# Machine-learning estimates for known or invented materials (not calculations)

amorphous As53Te47 (at.%) was studied in ML-r2SCAN+rVV10 (remark: a learned potential made the glass), where its formation energy equals 0.1 eV atom⁻¹.